crystal, symmetry, theory, electron mass (along c) [m_e]
Bi2OSeCl2, P3m1, ML-r2SCAN+rVV10, 2.23
CaSn2O3, Pcca, ML-r2SCAN+rVV10, 0.59
Pt2GaSe5F, P2_1/m, ML-r2SCAN+rVV10, 0.53
Ca3Dy2SiO9, P4/nmm, ML-r2SCAN, 1.26
PtMnZr2O6, P-1, ML-r2SCAN+U, 2.03
N15H11FO, C2/c, ML-r2SCAN+rVV10, 8.3
K3ReO4(OH)2, P2_1/m, ML-r2SCAN, 5.3
ordered InSb0.5P0.5, P-4m2, ML-r2SCAN+rVV10, 0.051
Sc2HfSe5, Pnma, ML-r2SCAN, 1.45
SrYSe2F, P4/nmm, ML-r2SCAN+rVV10, 3.6
LaInGeCl2, P3m1, ML-r2SCAN+rVV10, 0.95
Ba2H3Cl, P-3m1, ML-r2SCAN, 0.57
Mn(OH)Br, Pnma, ML-r2SCAN+U+rVV10, 0.38
Y3CoAu2Se6, P-1, ML-r2SCAN+rVV10, 1.96
KAgZrF6, P-31c, ML-r2SCAN+rVV10, 0.90
LaYV5Ag9O20, I-4m2, ML-r2SCAN, 1.37